# A fitted model's guesses for possibly hypothetical materials (not first-principles results)

* Mo (110)/Si-ended Mo$_5$Si$_3$ (110): ML-r2SCAN+rVV10 (remark: this method failed a lab check) reversible work per unit area to separate the interface into two free surfaces 4.37 J m⁻²
* Ir (001)/TaN-ended Ta$_2$N ($\bar{1}$2$\bar{1}$1): ML-r2SCAN+rVV10 (remark: this method failed a lab check) reversible work per unit area to separate the interface into two free surfaces 5.68 J m⁻²
* Ir (111)/IrO$_2$ (100): ML-r2SCAN+rVV10 (remark: this method failed a lab check) reversible work per unit area to separate the interface into two free surfaces 2.80 J m⁻²
* Ta(110) on Ta-ended Ta2AlC(0001) (211 MAX structure): ML-r2SCAN+rVV10 (remark: this method failed a lab check) reversible work per unit area to separate the interface into two free surfaces 5.50 J m⁻²